Formula	Space group	Case	Method	Remark	Result
monolayer GaS on TaC(100)	-	-	ML-r2SCAN+rVV10	-	unrelaxed work of adhesion 0.70 J m⁻²
non-crystalline germanium aluminum oxide (Ge0.73Al0.27O1.865)	-	-	ML-r²SCAN	a learned potential made the glass	ΔE_form -2.35 eV atom⁻¹
amorphous Ti35Hf29Al27N9 oxide	-	-	ML-r²SCAN	a learned potential made the glass	static dielectric constant 18.3
non-crystalline aluminum lanthanum barium oxide (Al0.49La0.36Ba0.15O1.425)	-	-	ML-r²SCAN	a learned potential made the glass	static dielectric constant 15.3
Na2Sr2(ZrO3)3	Amm2	-	ML-r²SCAN	-	B0 129 GPa
La12AlZn5Ge3Ir9	R-3m, no. 166	-	ML-r²SCAN	-	bare plasma frequency ωpl 2.14 eV
Nb2Ag2P6PdPt13	C2/m, no. 12	-	ML-r2SCAN+rVV10	-	bare plasma frequency ωpl 2.70 eV
Zr5Te4/SiGe(110) contact	-	-	ML-r2SCAN with HSE06 band edges	this method failed a lab check	Schottky barrier height for electrons 0.66 eV
MnCo4Ge5	P4/mmm	(001) surface	ML-r²SCAN	-	adsorption energy E_ads of N at the r2SCAN level 0.03 eV
CsLiO	P4/nmm, no. 129	-	ML-r²SCAN	-	estimated energy band gap 2.77 eV
a-In-Ir-Ti (32 at.% Ir and 3 at.% Ti, balance In)	-	-	ML-r²SCAN	a learned potential made the glass; the modulus is about 15% above a fully relaxed glass's	Young's modulus (Y) 75 GPa
Nd4O5Se	P-3m1	-	ML-r²SCAN	-	effective mass of holes 1.17 m_0